Surrogate-model predictions

{"formula": "Pt5Se4(001) (P21/c)/Ti2GaN(10-10) (P63/mmc)", "xc": "estimated r2SCAN+rVV10", "ideal work of separation (W_sep) [J m-2]": 1.6}
{"formula": "Si-terminated Mo5Si3(110) (W5Si3 structure) covered by Y(0001)", "xc": "estimated r2SCAN+rVV10", "remark": "this method has passed no lab check, and failed one on pairs that react", "separation work [J m-2]": 3.1}